Machine-learning estimates, not calculations

zinc oxide, nearest-neighbor V_Zn–Mo_Zn pair by ML-HSE06 hybrid DFT (remark: shallow levels aren't counted) -> transition level above valence band (+2/+1) 0.47 eV
h-BN (P63/mmc), Nb on B's site next to Sn on B's site by surrogate HSE06 hybrid DFT (remark: shallow levels aren't counted) -> transition level above valence band (+3/+2) 0.78 eV
gallium nitride, nearest-neighbor V_N–Na_Ga pair by ML-predicted HSE06 hybrid DFT (remark: shallow levels aren't counted) -> transition level above valence band (+1/-1) 1.31 eV
tetragonal germanium dioxide, nearest-neighbor Sb_Ge–La_Ge pair by surrogate HSE06 hybrid DFT (remark: shallow levels aren't counted) -> transition level above valence band (+2/+1) 0.18 eV
monoclinic zirconia, nearest-neighbor Sc_Zr–As_O pair by surrogate HSE06 hybrid DFT (remark: shallow levels aren't counted) -> transition level above valence band (0/-2) 2.78 eV
θ-alumina, nearest-neighbor W_Al–Ga_Al pair by ML-HSE06 hybrid DFT (remark: shallow levels aren't counted) -> transition level above valence band (+2/+1) 2.75 eV
bixbyite In2O3 (Ia-3), C on O's site next to a vacancy of In by ML-estimated HSE06 hybrid DFT (remark: shallow levels aren't counted) -> transition level above valence band (+5/+3) 1.32 eV
gallium arsenide, nearest-neighbor Liᵢ–P_Ga pair by estimated HSE06 hybrid DFT (remark: shallow levels aren't counted) -> transition level above valence band (+1/-1) 1.32 eV
wurtzite BeO, Ag on Be's site next to Ge on Be's site by surrogate HSE06 hybrid DFT (remark: shallow levels aren't counted) -> transition level above valence band (-1/-3) 8.57 eV
carbon (Fd3̄m), nearest-neighbor Kᵢ–Crᵢ pair by estimated HSE06 hybrid DFT (remark: shallow levels aren't counted) -> transition level above valence band (+3/+2) 0.72 eV
2H-tungsten diselenide (P6₃/mmc), nearest-neighbor V_W–Ag_W pair by ML-predicted HSE06 hybrid DFT (remark: shallow levels aren't counted) -> transition level above valence band (-2/-3) 1.34 eV
silicon, nearest-neighbor Zn_Si–Mg_Si pair by ML-estimated HSE06 hybrid DFT (remark: shallow levels aren't counted) -> transition level above valence band (+1/0) 0 eV
cubic yttrium oxide, nearest-neighbor V_Y–C_O pair by ML-predicted HSE06 hybrid DFT (remark: shallow levels aren't counted) -> transition level above valence band (-1/-3) 4.48 eV
beta-silicon nitride, vanadium interstitial neighboring a P atom occupying a Si lattice site by estimated HSE06 hybrid DFT (remark: shallow levels aren't counted) -> transition level above valence band (+2/+1) 2.19 eV
HZO (Pc), nearest-neighbor Zn_Hf–Mg_Hf pair, ordered alloy phase by ML-predicted HSE06 hybrid DFT (remark: shallow levels aren't counted) -> transition level above valence band (-1/-2) 1.37 eV
hafnium oxide (Pca2₁), nearest-neighbor S_O–P_Hf pair by ML-estimated HSE06 hybrid DFT (remark: shallow levels aren't counted) -> transition level above valence band (+7/+5) 0.65 eV
molybdenite (molybdenum disulfide) (P6₃/mmc), nearest-neighbor Ti_Mo–Si_Mo pair by surrogate HSE06 hybrid DFT (remark: shallow levels aren't counted) -> transition level above valence band (-2/-3) 1.26 eV
alpha-quartz silica (P3₂21), nearest-neighbor Nᵢ–As_O pair by estimated HSE06 hybrid DFT (remark: shallow levels aren't counted) -> transition level above valence band (+1/0) 3.09 eV
rhombohedral LaAlO3 (R-3c), Na on La's site next to Zr on La's site by estimated HSE06 hybrid DFT (remark: shallow levels aren't counted) -> transition level above valence band (+1/0) 0.32 eV
magnesium oxide, nearest-neighbor Nᵢ–F_O pair by ML-HSE06 hybrid DFT (remark: shallow levels aren't counted) -> transition level above valence band (+3/+2) 0.63 eV
germanium, nearest-neighbor Feᵢ–In_Ge pair by estimated HSE06 hybrid DFT (remark: shallow levels aren't counted) -> transition level above valence band (+1/0) 0.02 eV
gallium phosphide, nearest-neighbor V_P–V_P pair by ML-estimated HSE06 hybrid DFT (remark: shallow levels aren't counted) -> transition level above valence band (-2/-3) 2.24 eV
gallium antimonide, nearest-neighbor P_Ga–In_Ga pair by ML-estimated HSE06 hybrid DFT (remark: shallow levels aren't counted) -> transition level above valence band (+2/0) 0.4 eV
CaF2 (Fm-3m), B on Ca's site next to interstitial Ni by estimated HSE06 hybrid DFT (remark: shallow levels aren't counted) -> transition level above valence band (-2/-3) 9.15 eV